# Neural-network predictions

Within ML-r2SCAN meta-GGA, AcAl3Ga8N12 (space group Cm) is found to have a bulk modulus of 181 GPa.
Within ML-r2SCAN meta-GGA, monoclinic LiScAs2O7 (space group #4) is found to have a bulk modulus of 56 GPa.
Within ML-r2SCAN meta-GGA, tetragonal Zr3Ti3Nb9Pd8 (space group #115) is found to have a bulk modulus of 170 GPa.
Within ML-r²SCAN+rVV10, triclinic C4H14MnV8O6 (space group #2) is found to have a bulk modulus of 60 GPa.
monoclinic V2ScF8 (space group #12) was studied in ML-r²SCAN+U, where its bulk modulus equals 93 GPa.
Ti2IrRu2Rh3 (space group P4mm) was studied in ML-r2SCAN meta-GGA, where its bulk modulus equals 272 GPa.
Within ML-r2SCAN meta-GGA, tetragonal Ti2Co2Zn (space group #127) is found to have a bulk modulus of 147 GPa.
orthorhombic CoAsS3 (space group #62) was studied in ML-r2SCAN meta-GGA, where its bulk modulus equals 44 GPa.
Within ML-r2SCAN meta-GGA, SmMnSb (space group P4/nmm) is found to have a bulk modulus of 68 GPa.
Within ML-r2SCAN meta-GGA, hexagonal Hg3Na5Cl12 (space group #189) is found to have a bulk modulus of 21 GPa.
Within ML-r2SCAN meta-GGA, Y6Ge2PS3 (space group C2/m) is found to have a bulk modulus of 81 GPa.
trigonal Ba2Bi2Se5 (space group #164) was studied in ML-r²SCAN+rVV10, where its bulk modulus equals 36 GPa.
Within ML-r2SCAN meta-GGA, CaCeCo4Ge4 (space group P4/mmm) is found to have a bulk modulus of 96 GPa.
orthorhombic Sc8Te3SO8 (space group #36) was studied in ML-r2SCAN meta-GGA, where its bulk modulus equals 78 GPa.
Within ML-r²SCAN+rVV10, monoclinic Ce3Y3Bi10Ru2Au3 (space group #12) is found to have a bulk modulus of 69 GPa.
orthorhombic Fr3Li8PuTi2F21 (space group #19) was studied in ML-r²SCAN+U, where its bulk modulus equals 40 GPa.
Within ML-r2SCAN meta-GGA, triclinic RaZnCuP2 (space group #1) is found to have a bulk modulus of 58 GPa.
Within ML-r²SCAN+U, triclinic Cu2Ti2O7 (space group #2) is found to have a bulk modulus of 119 GPa.
Within ML-r2SCAN meta-GGA, cubic Mg6Al3Ga3Si2Ni5 (space group #216) is found to have a bulk modulus of 97 GPa.
orthorhombic Ti4MgGeN2 (space group #26) was studied in ML-r2SCAN meta-GGA, where its bulk modulus equals 149 GPa.
Sr2Co3ZnGe4 (space group P-4m2) was studied in ML-r2SCAN meta-GGA, where its bulk modulus equals 78 GPa.
Pt8S3 (space group C2/m) was studied in ML-r2SCAN meta-GGA, where its bulk modulus equals 181 GPa.
Within ML-r2SCAN meta-GGA, orthorhombic Zr2Mn3V3Ga4 (space group #40) is found to have a bulk modulus of 100 GPa.
monoclinic Na2MnTiSe4 (space group #10) was studied in ML-r2SCAN meta-GGA, where its bulk modulus equals 46 GPa.
rhombohedral Ti2Te3 (space group #167) was studied in ML-r2SCAN meta-GGA, where its bulk modulus equals 58 GPa.
Within ML-r2SCAN meta-GGA, tetragonal AgCuSc2S4 (space group #82) is found to have a bulk modulus of 69 GPa.
triclinic Li2(NH3)8Te2 (space group #2) was studied in ML-r²SCAN+rVV10, where its bulk modulus equals 11 GPa.
Within ML-r2SCAN meta-GGA, CaLaMgSbO6 (space group P-1) is found to have a bulk modulus of 148 GPa.
Within ML-r2SCAN meta-GGA, monoclinic Sr2AuSc (space group #11) is found to have a bulk modulus of 27 GPa.
Re3P (space group P-6m2) was studied in ML-r2SCAN meta-GGA, where its bulk modulus equals 322 GPa.
trigonal Sr4PdC2N4F6 (space group #164) was studied in ML-r2SCAN meta-GGA, where its bulk modulus equals 61 GPa.
Within ML-r2SCAN meta-GGA, LaFe2Zn3 (space group Cmcm) is found to have a bulk modulus of 80 GPa.